A fitted model's guesses for possibly hypothetical materials

At the ML model of a dielectric-dependent hybrid + SOC level, YGaO3/PbTiO3 on KTaO3(001) (remark: this method failed a lab check) shows a ΔEv (YGaO₃ relative to PbTiO₃) of -1.2 eV.
At the ML model of a dielectric-dependent hybrid + SOC level, the SrSn₀.₂₅Ti₀.₇₅O₃/CaSnO₃ heterojunction on SrTiO₃(001) (remark: this method failed a lab check) shows a ΔEv (SrSn₀.₂₅Ti₀.₇₅O₃ relative to CaSnO₃) of 0.8 eV.